1. V-doped Ta at 550 K: ML-DFT-r2SCAN GB segregation free energy -0.36 eV